# Predictions of a model fitted to DFT for real and hypothetical materials

Mg2AsPO7 (Cm)
functional: ML-HSE06
estimated band-gap energy: 6.16 eV

Pd5CdS (P4/mmm), (1 0 1) surface
functional: ML-r2SCAN
surface energy: 1.28 J/m2

Y6Ni2Pt (P-62m), (10-10) surface
functional: ML-PBEsol
work function: 3.00 eV

CaSr5Fe2Sc2S12 (Amm2), (001) surface
functional: ML-r2SCAN+U
valence band maximum below the vacuum level: 5.00 eV

In3AsP2 (Cc), Se replacing P (SeP)
functional: ML-HSE06
remark: further charges may be stable
donor level (+/0) above Ev: 1.08 eV

NbAg3Pd3Au6 (C2/m)
functional: ML-r2SCAN
bulk modulus K: 154 GPa

a-Sc0.6Al0.4O1.5/ML WSe2 heterojunction
functional: ML-r2SCAN with hybrid band edges
remark: a learned potential made the glass; this method failed a lab check
conduction band offset (CBO, Sc0.6Al0.4O1.5 minus WSe2): 1.91 eV

Pd6S (Pnma), (1 0 0) surface
functional: ML-r2SCAN
surface energy: 1.23 J/m2

amorphous BAlSiCaOx (B:Al:Si:Ca = 30:29:25:16)
functional: ML-r2SCAN
remark: a learned potential made the glass
DC dielectric constant: 6.19

Ta(110) on ZnO(10−10) (wurtzite structure)
functional: ML-r2SCAN+rVV10 with HSE06 band edges
Ec − EF at the interface: -0.27 eV

CaHf6TiCo6PtSb7As (R3m)
functional: ML-r2SCAN
modulus of elasticity in shear: 69 GPa

ZrAg6Te3Se2 (I4mm), (1 0 0) surface
functional: an ML model of the study of adsorption in HSE06+D4 (starting from r2SCAN's structures)
oxygen adsorption energy E_ads at the HSE06-D4 level: 1.05 eV